Within ML-r²SCAN on a learned potential's paths, O migration by the vacancy mechanism in Li6IrO12 in R-3 (charge: -2, path: the easiest) is found to have a diffusion barrier of 0.9 eV.
Ag3PB4 in Pmn21 was studied in ML-G₀W₀@HSE06 with spin-orbit coupling, where its estimated bandgap energy equals 0.9 eV.
Within ML-r²SCAN+rVV10, a-Si22.6Al18.5O31.3N27.7 (remark: a learned potential made the glass) is found to have a Young's modulus E of 177 GPa.
InWN3 in C2/c (at 300 K) was studied in ML-r²SCAN, where its lattice thermal conductivity κ_pure of isotopically pure material equals 8 W/mK.
BiTiNbO6 in P-31c was studied in ML-r²SCAN, where its estimated bandgap energy equals 2.0 eV.
Within an ML model of a dielectric-dependent hybrid with spin–orbit coupling, the interface of β-Ga2O3 with β-AlGaO3 grown on β-Al1.25In0.5Ga0.25O3(−201) (remark: this method failed a lab check) is found to have a valence-band edge of the first layer above that of the second layer of 0.2 eV.
Within ML-r²SCAN, the (111) surface of Ni6AuZn2 in C2/m is found to have a vacuum work function of 4.6 eV.
Within ML-r²SCAN, VNi4Al in C2/m is found to have a bulk modulus K of 208 GPa.
the (101) CuCdRbS3 surface in #20 was studied in ML-r²SCAN+rVV10, where its ionization energy equals 4.6 eV.
Within ML-r²SCAN, amorphous Si64Sc15Al14La7 oxynitride with 26% N (remark: a learned potential made the glass) is found to have an estimated band gap including tail states of 3.3 eV.
the YB2–InP(100) interface was studied in ML-r²SCAN with HSE06 band edges (remark: this method failed a lab check), where its n-type Schottky barrier equals 0.2 eV.
Within ML-r²SCAN+rVV10 with HSE06 band edges, polar orthorhombic hafnia-type ZrO2(210) covered by Bi(0001) is found to have an n-type Schottky barrier of 2.2 eV.
Within ML-r²SCAN, an amorphous SiO2/HfO2 stack with an oxide layer whose cations are 75% dysprosium and 25% holmium (remark: a learned potential made the glass; this method failed a lab check; the HfO2 is largely crystalline) is found to have a shift in threshold voltage of -0.37 V.
Within ML-r²SCAN, the (100) surface of LiAu3 in Pm-3m is found to have a surface energy per unit area of 1.0 J/m².
Within an ML model of a learned potential, a-Ge34.89La0.71O51.52N12.88 is found to have a density of 3.7 g/cm^3.
TiAg4GeO6 in #9 was studied in ML-HSE, where its estimated bandgap energy equals 1.9 eV.
Within ML-r²SCAN+U and HSE06, Sr3CoTa2O9 in P-3m1 is found to have an electronic part of the relative permittivity (ε_el) of 4.1.
Ni2In3(0001) on TaN(11-20) (P-6m2) was studied in ML-r²SCAN+rVV10 (remark: this method failed a lab check), where its work of separation W_sep equals 2.7 J/m².
Within ML-r²SCAN+rVV10, a-Te-Ge-Ag (23 at.% Ge and 5 at.% Ag, balance Te) (remark: a learned potential made the glass) is found to have a density of 5.7 g/cm^3.
MnS2O4 in #227 (T = 300 K) was studied in ML-r²SCAN+U, where its lattice thermal conductivity κ_pure of isotopically pure material equals 2.7 W/mK.
amorphous MgTiO3 on monolayer MoS2 was studied in ML-r²SCAN with hybrid band edges (remark: a learned potential made the glass; this method failed a lab check), where its electron injection barrier equals 1.8 eV.
The (001) surface of AuCo2O6 in C2/m (from the bulk band edges) was studied in ML-HSE, where its ionization energy equals 7.9 eV.
AuGeBiTe in #160 was studied in ML-r²SCAN, where its resistivity ρ at 300 K equals 55 μΩ cm.
the WSi2–F-terminated diamond(100) interface was studied in ML-r²SCAN with HSE06 band edges (remark: this method failed a lab check), where its n-type Schottky barrier equals 1.8 eV.